A fitted model's guesses for real and hypothetical materials (not calculations)

crystal; method; work function of the film minus that of the substrate [eV]
cubic NbC(100) on a cubic HoHg(110) substrate; ML-r²SCAN+rVV10; -0.05